Estimates for ideal, clean interfaces

Pn-3m SiC2N4(110) on Cmce BaB2Se6(001) by surrogate r²SCAN+rVV10 => W_sep 0.21 J/m^2